# ML estimates for known or invented materials (not simulated directly)

At the ML-r²SCAN level, SnMg6O8 (space group Fm-3m, #225) shows a phonon free energy Fph(298 K) of 53 meV/atom.
According to ML-r²SCAN, MnCuTeS4 (space group Imma, #74) has a phonon free energy Fph(298 K) of -13 meV/atom.
According to ML-r²SCAN, Zn4Mg12RbCs3As12 (space group P1, #1) has a phonon free energy Fph(298 K) of -29 meV/atom.
According to ML-r2SCAN+rVV10, YbTe (space group Fm-3m, #225) has a phonon free energy Fph(298 K) of -68 meV/atom.
At the ML-r²SCAN level, Na2BaTh2N4 (space group R-3m) shows a phonon free energy Fph(298 K) of -1 meV/atom.
According to ML-r²SCAN, ScInO3 (space group Pnma, #62) has a phonon free energy Fph(298 K) of 36 meV/atom.
According to ML-r²SCAN, Y22BaN2O32 (space group P321, #150) has a phonon free energy Fph(298 K) of 28 meV/atom.
According to ML-r2SCAN+U, Ba2MnPoO6 (space group Fm-3m) has a phonon free energy Fph(298 K) of 9 meV/atom.
At the ML-r2SCAN+rVV10 level, Cr3AsP2Se9S3 (space group C2/m, #12) shows a phonon free energy Fph(298 K) of -14 meV/atom.
At the ML-r²SCAN level, NaKO (space group I4/mmm, #139) shows a phonon free energy Fph(298 K) of -7 meV/atom.
At the ML-r²SCAN level, BiOsTe (space group P21/c, #14) shows a phonon free energy Fph(298 K) of -35 meV/atom.
According to ML-r²SCAN, TaSeO5 (space group P1, #1) has a phonon free energy Fph(298 K) of 40 meV/atom.